Approximate values from a learned model

compound  symmetry  system  method  remark  result
Rb<sub>8</sub>Sr<sub>8</sub>SbV<sub>7</sub>O<sub>32</sub>  P1, no. 1  -  ML-r2SCAN  -  modulus of elasticity in shear 26.1 GPa
La<sub>15</sub>Al<sub>10</sub>Cu<sub>21</sub>Ag<sub>14</sub>  P2<sub>1</sub>/m, no. 11  -  ML-r2SCAN  -  predicted energy band gap 0.00 eV
Cu<sub>3</sub>Se<sub>4</sub> (0001)  P-3m1, no. 164  -  ML-r2SCAN+rVV10  -  surface formation energy 0.27 J m⁻²
Ru<sub>2</sub>MnAg (110)  Fm-3m, no. 225  -  ML-BEEF-vdW, on RPBE's structures  -  BEEF-vdW adsorption energy of CO -1.98 eV
amorphous Hf<sub>0.83</sub>Lu<sub>0.11</sub>La<sub>0.06</sub>O<sub>1.915</sub>  -  -  ML-r2SCAN+rVV10  a learned potential made the glass  Young's modulus 140 GPa
Sr<sub>4</sub>Bi<sub>2</sub>As<sub>3</sub>O<sub>7</sub>  P-6m2, no. 187  -  ML-r2SCAN  -  formation energy per atom -2.04 eV per atom
Sr<sub>2</sub>Co<sub>3</sub>RuZr<sub>4</sub>  P-4m2, no. 115  -  ML-r2SCAN  -  K<sub>0</sub> 68 GPa
Sc<sub>8</sub>ThGe<sub>2</sub>Bi<sub>8</sub> (110)  Cmcm, no. 63  -  ML-r2SCAN  -  vacuum work function 4.13 eV
Ge<sub>12</sub>H<sub>12</sub>CoN<sub>10</sub>O<sub>10</sub>S<sub>2</sub>  P-1, no. 2  -  ML-HSE06  -  predicted energy band gap 3.51 eV
CaMgRh2O5  P21/m  -  ML-HSE06  -  predicted energy band gap 3.01 eV
YPdP  P-6m2, no. 187  -  ML-r2SCAN  -  predicted energy band gap 0.00 eV
Ta<sub>4</sub>Co<sub>7</sub>Ge<sub>6</sub>  C2, no. 5  -  ML-r2SCAN  -  predicted energy band gap 0.00 eV
amorphous B<sub>15</sub>Fe<sub>78</sub>Hf<sub>7</sub>  -  -  ML-r2SCAN  a learned potential made the glass  energy of formation 0.03 eV per atom
NiCu3In6  P3m1  -  ML-r2SCAN  -  unscreened plasma frequency 6.24 eV
PtS  P42/mmc  interstitial H, in the growth that favours it most  ML-r2SCAN with HSE06 band edges  further charges may be stable  ΔH<sub>f</sub> (E<sub>F</sub> = E<sub>VBM</sub> + E<sub>g</sub>/2) 0.93 eV
amorphous SiO<sub>2</sub>/HfO<sub>2</sub> with a mixed-oxide dipole layer (75% Nb, 25% Be)  -  -  ML-r2SCAN  a learned potential made the glass; this method failed a lab check; the HfO2 is largely crystalline  V<sub>th</sub> shift -0.119 V
Pt<sub>2</sub>MnGe (210)  Fm-3m, no. 225  -  ML-RPBE  -  RPBE adsorption energy of H -0.18 eV
Nb<sub>3</sub>Se (211)  Pm-3n, no. 223  -  an ML model of the study of adsorption in HSE06 (starting from r2SCAN's structures)  -  adsorption energy E<sub>ads</sub> of O at the HSE06 level -2.33 eV
BaTe<sub>2</sub>P<sub>2</sub>  P4<sub>2</sub>mc, no. 105  -  ML-r2SCAN+rVV10  -  predicted energy band gap 0.74 eV
Ge3VO6  R3  neutral O vacancy, O-rich  ML-r2SCAN  -  ΔE<sub>f</sub> 3.81 eV
Be(0001) on Ti-ended Ti2AlN(0001) (211 MAX structure)  -  -  ML-r2SCAN+rVV10  this method failed a lab check  interfacial cleavage energy 4.67 J m⁻²
Cu2MgSiSeS3  Cm  -  ML-r2SCAN+rVV10  -  average lattice thermal conductivity κ<sub>L</sub> at 300 K without isotope scattering (Boltzmann transport equation, r2SCAN) 5.6 W/m·K
C<sub>12</sub>H<sub>8</sub>Cl<sub>6</sub>O<sub>2</sub>  P-1, no. 2  vacant H site (VH)  ML-HSE06  further charges may be stable  (0/-) charge transition level above the VBM 2.83 eV
F-43m BN(110) on I-42d MgGeP2(001)  -  -  ML-r2SCAN+rVV10 with HSE06 band edges  -  valence band discontinuity ΔE<sub>v</sub> (positive if higher in BN) -2.06 eV